{"compound": "V(110) on LiYF4(101) (scheelite structure)", "method": "ML-r2SCAN+rVV10 with HSE06 band edges", "electron barrier [eV]": 3.41}